crystal	space group	functional	high-frequency relative permittivity
KRaHgAs	F-43m	ML-r2SCAN+rVV10 and HSE06	11
Zn2Fe3Cu2Ru2Rh3O16	P3	ML-r2SCAN+U and HSE06	7.3